Estimated by a model fitted to DFT

Within ML-HSE06, mobile interstitial Ta with charge +1 in bixbyite Sc2O3 is found to have a hopping barrier for long-range diffusion of 2.22 eV.
Within surrogate HSE06, a nearest-neighbor pair of rhenium at a gallium site and fluorine replacing an oxygen atom in β-Ga2O3 is found to have a binding energy of the complex formed via F_O(+1) + Re_Ga(+1) → F_O–Re_Ga(+2) of -0.53 eV.
Within ML-HSE06, a N atom at an interstitial site beside Zr replacing an In atom in bixbyite In2O3 is found to have a binding energy with pair and constituents neutral of 1.36 eV.
Vanadium migration by the interstitial mechanism in HfO2 [Pca21] (polar orthorhombic, charge +1) was studied in ML-predicted HSE06, where its migration barrier equals 2.33 eV.
Within surrogate r2SCAN, Si_i, q = +2 in fluorite CaF2 is found to have a migration barrier of 1.55 eV.
Within ML-estimated HSE06, a complex of Cu at a Si site and an extra, interstitial Cl atom in 3C-SiC is found to have a binding energy of the -1 complex of 2.08 eV.
Ga on the Al site paired with interstitial Na in α-Al2O3 was studied in ML-HSE06, where its binding energy (positive if they attract) (Fermi level at the conduction band's bottom) equals 0.85 eV.
A nearest-neighbor pair of a Ti_Ga substitution and substitutional indium on the gallium sublattice in zinc-blende GaP was studied in ML-estimated HSE06, where its reaction energy gain for In_Ga(0) + Ti_Ga(+1) → In_Ga–Ti_Ga(+1) equals 0.07 eV.
The La_Si-Sr_Si pair in β-Si3N4 was studied in estimated HSE06, where its stabilization energy of the pair in La_Si(0) + Sr_Si(0) → La_Si–Sr_Si(0) equals 1.36 eV.
The N_i defect immediately neighbouring Sr occupying one Ga site in wurtzite GaN was studied in surrogate HSE06, where its binding energy when E_F lies at the valence band's top equals 1.53 eV.
Within ML-estimated HSE06, a nearest-neighbor pair of a N_i interstitial and C substituting for Ga in zinc-blende GaAs [F-43m] is found to have a binding energy for all-neutral constituents of 2.25 eV.
Interstitial Co carrying total charge -1 in Si2N2O (orthorhombic) was studied in surrogate r2SCAN, where its long-range migration barrier equals 0.62 eV.